BiCu3Ga3I12Br3 in P1, triclinic
functional: ML-r2SCAN+rVV10 shifted to the HSE06 gap
direct absorption coefficient at 589 nm: 0.1 per μm

KCsF4 in C2/c, monoclinic
functional: ML-r2SCAN shifted to the HSE06 gap
direct absorption coefficient at 589 nm: 0.0 per μm

Co8Ni3Ba2Sb2O22 in Pnma, orthorhombic
functional: ML-r2SCAN+U shifted to the HSE06 gap
direct absorption coefficient at 589 nm: 0.0 per μm

Na7O6P in Cc, monoclinic
functional: ML-r2SCAN shifted to the HSE06 gap
direct absorption coefficient at 589 nm: 0.0 per μm

Li3SI in C2, monoclinic
functional: ML-r2SCAN shifted to the HSE06 gap
direct absorption coefficient at 589 nm: 0.0 per μm

Hg3Hf3Y3O13 in R-3, rhombohedral
functional: ML-r2SCAN shifted to the HSE06 gap
direct absorption coefficient at 589 nm: 0.4 per μm

AlIn3Sb4 in P-43m, cubic
functional: ML-r2SCAN+rVV10 shifted to the HSE06 gap
direct absorption coefficient at 589 nm: 15.3 per μm

LuSeI in Pmmn
functional: ML-r2SCAN+rVV10 shifted to the HSE06 gap
direct absorption coefficient at 589 nm: 0.0 per μm

AuGa2Br8 in I41/acd, tetragonal
functional: ML-r2SCAN+U+rVV10 shifted to the HSE06 gap
direct absorption coefficient at 589 nm: 6.3 per μm

Sn2Mn2Ge4Br15Cl in P-1, triclinic
functional: ML-r2SCAN+U+rVV10 shifted to the HSE06 gap
direct absorption coefficient at 589 nm: 0.0 per μm

SnCa2K3CsGe in C2/c, monoclinic
functional: ML-r2SCAN shifted to the HSE06 gap
direct absorption coefficient at 589 nm: 41.1 per μm

USr2K2O6 in C2/m, monoclinic
functional: ML-r2SCAN shifted to the HSE06 gap+SOC
direct absorption coefficient at 589 nm: 0.0 per μm

NpLiRbBr6 in P-31c, trigonal
functional: ML-r2SCAN+rVV10 shifted to the HSE06 gap
direct absorption coefficient at 589 nm: 0.0 per μm

SnU7H15I14Cl3 in P63, hexagonal
functional: ML-r2SCAN+rVV10 shifted to the HSE06 gap
direct absorption coefficient at 589 nm: 0.3 per μm

RuRaTeO6 in P312, trigonal
functional: ML-r2SCAN shifted to the HSE06 gap
direct absorption coefficient at 589 nm: 0.8 per μm

C22H34N2Ni2O20 in P-1, triclinic
functional: ML-r2SCAN+rVV10 shifted to the HSE06 gap
direct absorption coefficient at 589 nm: 0.0 per μm

Cs4Cu3F10 in C2/m
functional: ML-r2SCAN+U shifted to the HSE06 gap
direct absorption coefficient at 589 nm: 0.0 per μm

VPaO5 in C2/c, monoclinic
functional: ML-r2SCAN+rVV10 shifted to the HSE06 gap
direct absorption coefficient at 589 nm: 0.0 per μm

C4H6CuN6Cs2O4 in P2/c
functional: ML-r2SCAN+rVV10 shifted to the HSE06 gap
direct absorption coefficient at 589 nm: 0.0 per μm

Al2K3H9 in P63/mmc, hexagonal
functional: ML-r2SCAN shifted to the HSE06 gap
direct absorption coefficient at 589 nm: 0.0 per μm

Mn8H11Cl2NPtTe in P-1
functional: ML-r2SCAN+rVV10 shifted to the HSE06 gap
direct absorption coefficient at 589 nm: 0.1 per μm

Mn4RuO8 in C2, monoclinic
functional: ML-r2SCAN+U shifted to the HSE06 gap
direct absorption coefficient at 589 nm: 25.9 per μm

Zr2VF5 in P-1, triclinic
functional: ML-r2SCAN+U+rVV10 shifted to the HSE06 gap
direct absorption coefficient at 589 nm: 10.4 per μm

Ba3TeO4Br2 in Amm2, orthorhombic
functional: ML-r2SCAN shifted to the HSE06 gap
direct absorption coefficient at 589 nm: 0.0 per μm